Predictions of a model fitted to DFT for materials that may not exist.

orthorhombic LaZn intermetallic (Pnma)
functional: ML-DFT-r2SCAN
elastic constant (C33): 65 GPa